# Output of a DFT surrogate (not simulated directly)

According to ML-r2SCAN+U, tetragonal Ba2MnSi2O7Cl (P4bm) has a hole effective mass of 4.7 mₑ. According to ML-DFT (r2SCAN), orthorhombic SrLu2O4 (strontium lutetium oxide) (Pnma) has a hole effective mass of 2.81 mₑ. According to ML-DFT (r2SCAN), monoclinic Na2Sn2Se3 (Cc) has a hole effective mass of 0.75 mₑ. According to ML-r2SCAN+U, Ca2DyMoO6 (P-1) has a hole effective mass of 7.1 mₑ. According to ML-r2SCAN+rVV10, tetragonal (RuF2)(IF5) (I4/m) has a hole effective mass of 16.7 mₑ. According to ML-r2SCAN+rVV10, monoclinic AlCl3 (aluminium chloride) (P2_1/c) has a hole effective mass of 5.6 mₑ. According to ML-r2SCAN+U, orthorhombic La3MoO7 (P2_12_12_1) has a hole effective mass of 8.9 mₑ. At the ML-r2SCAN+rVV10 level, triclinic Ag2AsCoS4 (P1) shows a hole effective mass of 1.32 mₑ. At the ML-r2SCAN+U level, rhombohedral Nb6V3O11 (R-3m) shows a hole effective mass of 2.97 mₑ. According to ML-r2SCAN+rVV10, monoclinic C9H15SrO7Se (P2/m) has a hole effective mass of 5.6 mₑ. At the ML-r2SCAN+rVV10 level, tetragonal Al3In3Te2Se4 (I-42d) shows a hole effective mass of 0.84 mₑ. At the ML-DFT (r2SCAN) level, monoclinic Ba4PdTi3O12 (C2/c) shows a hole effective mass of 5.4 mₑ. According to ML-DFT (r2SCAN), rhombohedral ScSb(PO4)2 (R3m) has a hole effective mass of 4.2 mₑ. According to ML-r2SCAN+U, Y3Mn5FeSnO16 (P1) has a hole effective mass of 2.13 mₑ. According to ML-r2SCAN+rVV10, monoclinic C13H19NF7 (P2_1) has a hole effective mass of 15.8 mₑ. At the ML-DFT (r2SCAN) level, orthorhombic La2W3O12 (lanthanum(III) tungstate) (Pbcn) shows a hole effective mass of 11.4 mₑ.